* YPt3(111) (Pm-3m)/AlInN2(100) (Pmc2_1) [wurtzite (11-20)] stack, fit 3: ML-r2SCAN+rVV10 with HSE06 band edges (remark: this method failed a lab check) electron barrier 0.92 eV